Rough figures, taken from calculations and perturbed at random.

Modelling P-1 In4Sn3O12 (001)/Pnma SrH2 (100) with approximate r2SCAN+rVV10 with HSE06 band edges, one finds that the conduction band step from SrH2 to In4Sn3O12 is about -3.3 eV.
Entry for I-42d CdGeAs2(110) on Fm-3m HoN(100) (remark: 4f levels left out): approximate r2SCAN+rVV10 with HSE06 band edges conduction band step from HoN to CdGeAs2 = about -0.5 eV.
Within the approximate r2SCAN+rVV10 with HSE06 band edges approximation, the conduction band step from CdZnTe2 to LiCoO2 for R-3m LiCoO2 (10-14)/P-4m2 CdZnTe2 (001) [zincblende (100)] takes the value 1.04 eV.
Property: conduction band step from GaSe to SnS2; system: P-3m1 SnS2 (0001)/P-6m2 GaSe (0001); approximate r2SCAN+rVV10 with HSE06 band edges value: -1.23 eV.
For the conduction band step from Y2Ti2O7 to AlAs of F-43m AlAs (110)/Fd-3m Y2Ti2O7 (110), approximate r2SCAN+rVV10 with HSE06 band edges yields about -1.4 eV.
